Output of a DFT surrogate (not calculations).

Task: estimate the ML-r2SCAN result for MnFe3Co2Si6 in I4mm.
Answer: elastic constant C11 429 GPa